# Approximate values from a learned model for real and hypothetical materials (not first-principles results)

With ML-r²SCAN+rVV10, we obtain for P2$_{1}$2$_{1}$2$_{1}$ As$_{2}$O$_{5}$(100) with a C2/m Lu$_{2}$Si$_{2}$O$_{7}$(010) overlayer an interfacial dipole of -1.81 eV.
With ML-r²SCAN + spin-orbit coupling, we obtain for KBiTiO$_{4}$ [P4/nmm] a spin-splitting parameter α of the valence band of 0.0000 eV Å.